Estimated by a model fitted to DFT

At the estimated r²SCAN+rVV10 level, Ta2Si(101)/BaMg2Bi2(0001) (remark: this method failed a lab check: work of separation) shows an ideal work of separation of 1.69 J m-2. According to estimated r²SCAN+rVV10, V2C(110)/YRh2(100) has an ideal work of separation of 4.52 J m-2.